* Na4Ca8Sn3PtO24 (R-3m): ML-r2SCAN+U electron effective mass 6.7 mₑ
* SrZn2O7Te2 (R32): ML-r²SCAN electron effective mass 1.66 mₑ
* LiGeBSe4 (I-4): ML-r²SCAN electron effective mass 0.79 mₑ
* Zn3LaP3 (P6_3/mmc): ML-r²SCAN electron effective mass 0.47 mₑ
* BeBa3Te4 (Cmmm): ML-r2SCAN+rVV10 electron effective mass 0.47 mₑ
* CrNa3O4F (Pnma): ML-r²SCAN electron effective mass 10.5 mₑ
* K3NbAl6O13 (Fmm2): ML-r²SCAN electron effective mass 4.3 mₑ
* Ca7Y14As4S31 (C2): ML-r2SCAN+rVV10 electron effective mass 1.26 mₑ
* thallium aluminum sulfate (TlAl(SO4)2) (P-3m1): ML-r²SCAN electron effective mass 0.71 mₑ
* SrSi2S5 (P-1): ML-r²SCAN electron effective mass 1.04 mₑ
* AgZnInSe3 (Cm): ML-HSE06 with spin-orbit coupling where it matters, over all directions electron effective mass 0.106 mₑ
* K3Nb3O12B2 (P-62m): ML-r²SCAN electron effective mass 0.66 mₑ
* Al27In4P26W2N9 (P21): ML-r²SCAN electron effective mass 1.77 mₑ
* Y2RbCsTe4 (P-6m2): ML-r2SCAN+rVV10 electron effective mass 0.52 mₑ
* IrAc6O12 (R-3): ML-r2SCAN+rVV10 electron effective mass 13.8 mₑ
* WIn3N5 (Cmc2_1): ML-r²SCAN electron effective mass 0.42 mₑ
* Li2BF5 (I4_1/amd): ML-r²SCAN electron effective mass 0.74 mₑ
* PtSnS4 (Fddd): ML-r2SCAN+rVV10 electron effective mass 0.72 mₑ
* Be2H8C5N6O3 (Pc): ML-r2SCAN+rVV10 electron effective mass 3.7 mₑ
* Bi14O34Se5 (C2): ML-r²SCAN electron effective mass 1.86 mₑ
* Fr5O6I (C2/c): ML-r2SCAN+rVV10 electron effective mass 0.45 mₑ
* h-lutetium manganite (P6_3cm): ML-r2SCAN+U electron effective mass 0.98 mₑ
* magnesium dichromate (MgCr2O7) (R-3m): ML-r²SCAN electron effective mass 5.7 mₑ
* antimony trisulfide (Sb2S3) (P-1): ML-r2SCAN+rVV10 electron effective mass 0.73 mₑ
* TiMnLu2O6 (P2_1/c): ML-r2SCAN+U electron effective mass 4.3 mₑ
* NaLa2TaO6 (P21/c): ML-r²SCAN electron effective mass 3.3 mₑ
* Mg2Sb6TeSe9S2 (P-1): ML-r2SCAN+rVV10 electron effective mass 0.34 mₑ
* AsSe2 (C2/m): ML-r2SCAN+rVV10 electron effective mass 0.251 mₑ
* BeAgCsCl4 (P2_1/m): ML-r2SCAN+rVV10 electron effective mass 0.47 mₑ
* potassium hexafluoroplatinate(IV) (K2PtF6) (P-4m2): ML-r²SCAN electron effective mass 2.8 mₑ
* CrCaF6 (P-1): ML-r²SCAN electron effective mass 14.3 mₑ
* SrInAsO (Pmc21): ML-r²SCAN electron effective mass 0.167 mₑ